Estimates, from a fitted model

For each compound: ML-estimated Young modulus [GPa]; ML-estimated volume per atom [Å³ per atom]; ML-estimated bulk modulus [gigapascals]; ML-estimated Debye temperature θ_D [K]
Sn₃AlSiN = 90, 21.4, 71, 285
YBa2AsO6 = 210, 14.21, 150, 488
F₂Hf₃ = 170, 16.16, 140, 296
Nb₀.₇₅W₀.₂₅C₀.₉₄ (space group Fm3̄m) = 470, 10.98, 320, 696
Cr0.63Mo0.37B = 500, 9.12, 280, 811
Ni₀.₂Zr₀.₈C₀.₈₇ = 310, 12.54, 210, 611
VB0.704Si0.176 = 450, 10.10, 240, 859
Cu₀.₉₃Ni₁.₀₇O = 100, 11.00, 140, 323
Gd₂Al₂CuS₇ (space group I4/mmm) = 80, 20.7, 74, 314
Zn₂Mo = 210, 14.52, 150, 406
SrNi₂Rh₂ = 140, 16.57, 120, 297
Co0.971Mg0.029 (space group Im-3m) = 200, 11.40, 170, 449
Na₉Al₃P₈O₂₉ = 65, 12.55, 47, 480
Y₂Si₂Se₇ = 51, 26.2, 41, 224
Ti₀.₉W₀.₁C = 480, 10.42, 250, 845
Sr2ErSbO6 = 190, 13.91, 150, 459
EuO₆ = 38, 14.48, 29, 242
K₀.₇Bi₁.₃O₃ = 90, 16.54, 80, 261
Li₂CrGe₂ = 76, 15.84, 52, 324
ZnGaCu₂ = 110, 13.15, 110, 286
HfZrTaTbN₄ = 380, 12.11, 240, 497
Zr₀.₅Al₀.₅O (space group Fm3̄m) = 300, 10.87, 200, 630
HfNbZrTiCrN₅ = 380, 10.67, 260, 596
Ti0.65Hf0.35N = 440, 10.39, 290, 629